1. AgMgVS₄ (space group Pnma), single Ag ↔ Mg site swap, charge: 0: ML-r2SCAN ΔE for site exchange of a nearby atom pair 0.42 eV